Neither calculated nor measured, every value below is a machine-learned model's estimate of what the named method would find. Some random noise has been added.

The entry for the Re-on-W substitution adjacent to substitutional Te on the Se site in tungsten diselenide monolayer (remark: all defects neutral) records the ML-estimated HSE06 hybrid DFT binding energy as 0.7 eV.
Method: ML-estimated r2SCAN meta-GGA; property: segregation energy per atom (most stable interface position minus a position inside the semiconductor); structure: one Sc atom in an interstitial position at the interface that SiGe(110) forms with nickel disilicide (remark: an idealized interface); value: -1.74 eV.
The ML-estimated HSE06 hybrid DFT prediction for the binding energy (neutral pair from neutral constituents, positive if bound) of the Ni$_{i}$-Y$_{Ge}$ complex in zinc-blende Si$_{0.5}$Ge$_{0.5}$ (F$\bar{4}$3m, ordered alloy) is 2.0 eV.
Using ML-estimated HSE06 hybrid DFT, we find that the binding energy (positive if they attract) (between neutral defects) for the (Agᵢ + V_Hf) complex in zircon-type HfSiO₄ is about 10.74 eV.
